Rough figures, taken from calculations and perturbed at random.

In approximate HSE06 with spin–orbit coupling, the E_v(In0.8125Ga0.1875P) - E_v(In0.5625Al0.4375As) associated with the interface of InGaP (81.25% In) with InAlAs (56.25% In), (001) orientation, at the in-plane lattice constant of InP is about -0.5 eV.
For the H_i–V_Si center in α-quartz silica (#154) (remark: v_Si–H_i(-3) may not be converged), the triple acceptor level (3-/2-) above E_v at the approximate r2SCAN level of theory is about 3.43 eV.
Using approximate HSE06, we find that the complex binding energy for E_F = E_v + E_g/2 (energy released on pairing) for Bi on Ge's site next to interstitial F in diamond-cubic Ge (Fd-3m) is about 0.25 eV.
For B substituting for Ga or In at the In0.5Ga0.5As/InP(001) interface (0.72×10¹⁴ cm⁻²), the band offset shift (In0.5Ga0.5As − InP) expected from approximate r2SCAN is about -0.03 eV.
Our approximate HSE06 estimate of the complex binding energy for neutral pair from neutral constituents (energy released on pairing) for the N_O–Al_In center in bixbyite indium oxide (#206) is 0.5 eV.
We consider the H_i–Zn_Cu center in cuprite (cuprous oxide), for which the approximate HSE06 donor level (0/+) below E_c is 1.18 eV.
The approximate r2SCAN value of the complex binding energy for N_O• + S_O•• → (N_O-S_O)••• (energy released on pairing) for the S_O–N_O center in monoclinic hafnium oxide (remark: the host may rearrange around N_O–S_O(+3); a level of N_O–S_O may be missing) is about 2.35 eV.
At the approximate HSE06 level, the complex binding energy for Ca_La• + Mg_Al• → (Ca_La-Mg_Al)•• (energy released on pairing) for the Mg_Al–Ca_La center in rhombohedral lanthanum aluminate (remark: the host may rearrange around Ca_La–Mg_Al(+2)) is 0.91 eV.
For ruthenium dioxide (110)/single-layer bismuth oxybromide, the approximate r2SCAN+rVV10 unrelaxed W_sep is about 0.23 J/m².
For C on O's site next to Zr on Hf's site in monoclinic HfO2 (P21/c), the E(d = 3.84 Å) − E(nearest pair) for q = -2 (lowest found) expected from approximate r2SCAN is about 0.24 eV.
At the approximate r2SCAN level, the transition level (3-/0) above E_v for the C_O–Al_Hf center in monoclinic ordered Hf0.5Zr0.5O2 (#7, compositionally ordered alloy) is 3.21 eV.
According to approximate r2SCAN, the vacancy formation energy (E_vf) for migration of the Pt_Ir–V_Ir pair in cubic Ir (iridium) (#225, fcc) equals about 1.2 eV.
Note that the approximate r2SCAN vacancy formation energy (E_vf) for Zr migration by the vacancy mechanism in W (Im-3m, bcc, on W's site, paired with a vacancy of W) is 3.99 eV.
